Surrogate-model predictions for real and hypothetical materials (not simulated directly).

U4Cu7As6 [Im-3m, cubic]; ML-DFT-r2SCAN; ΔH_f (incl. SOC): -0.53 eV per atom